Estimates, from a fitted model

# ML-estimated thermal conductivity [W/(m K)]; ML-estimated shear modulus [gigapascals]; ML-estimated ΔH_f [eV per atom]; ML-estimated Debye temperature [kelvin]; ML-estimated volume per atom V₀ [Å³]
Y-Sn-Os compound YSnOs: 6.8, 60, -0.50, 278, 20.8
SrPbSe2: 1.04, 25.8, -1.36, 205, 29.8
I4̄2d Cu₀.₈₅₃₆K₀.₀₂₆₄Ag₀.₁InTe₂: 2.14, 18.1, -0.33, 187, 30.1
niobium cobalt nitride (NbCoN) (F4̄3m): 18.2, 134, -0.73, 523, 10.88
potassium molybdenum sulfide (K₄Mo₂₁S₂₅) (R3̄c): 2.37, 25.2, -0.85, 252, 20.1
Sc₀.₅₃Yb₁.₄₇Si₂O₇: 3.88, 69, -3.51, 525, 12.26
thulium nickel arsenide (TmNiAs): 5.4, 60, -1.08, 319, 17.44
strontium barium sulfide (Sr₂BaS₃): 3.75, 30.8, -2.43, 286, 29.1
yttrium scandium oxide (Y₃Sc₅O₁₂): 6.3, 88, -3.95, 617, 12.38
calcium hafnium sulfide (CaHfS₃): 1.82, 39.9, -2.04, 314, 21.8
gallium aluminum antimonide (Ga₀.₉₇Al₀.₀₃Sb): 16.6, 33.4, -0.22, 272, 28.5
Ca2.88Fe0.09Mn0.0225Mg0.0075Al2Si3O12: 6.8, 107, -3.40, 814, 10.39
iron cobalt telluride (Fe₃CoTe₂): 8.5, 28.1, -0.11, 229, 16.96
Sr0.93Mg0.07CO3: 1.25, 31.8, -2.55, 421, 12.58
gadolinium thallium telluride (GdTlTe₂): 0.86, 18.8, -1.16, 153, 34.1
ytterbium nickel phosphide (YbNi₂P₂): 24.3, 73, -1.01, 349, 13.74